Estimated by a model fitted to DFT

With surrogate r2SCAN+rVV10, we obtain for P-3m1 Ta2C(01-11) on Im-3m W(110) a work of separation (WoS) of 4.81 J/m².